# Estimates from a network trained on simulations for real and hypothetical materials

ZrTiZn4Rh18 (space group P4/mmm) / ML-r2SCAN / maximum ρλ over the transport axes: 12.1 ×10⁻¹⁶ Ω m²